Compound & Space group & System & Functional & Remark & Result \\
\hline
Ga2Mn2Ti3 & R-3m & - & ML-r²SCAN & - & highest plasma frequency 2.61 eV \\
Rb2ZnGeTe4 & Amm2 & neutral Te vacancy & ML-r²SCAN+rVV10 & - & change of the net moment by a vacancy -0.002 μB \\
CuFe6AlSb9 & P63/mcm & - & ML-r²SCAN & - & vibrational free energy (600 K) -179 meV/atom \\
CuAu(101)/ZrN(001) (rock salt structure) interface & - & - & ML-r²SCAN+rVV10 & this method failed a lab check & contact angle 48 degrees \\